Estimated by a model fitted to DFT

Within surrogate HSE06, a nearest-neighbor pair of Ni substituting for Al and a C_O substitution in alpha-Al2O3 (R-3c) (remark: shallow levels aren't counted) is found to have a location of ε(+1/-1) above the valence band edge of 3.77 eV.
Within ML-predicted HSE06, Al on Hf's site next to As on Hf's site in polar orthorhombic HfO2 (Pca21) (remark: shallow levels aren't counted) is found to have a (0/-2) level measured from the valence band maximum of 3.53 eV.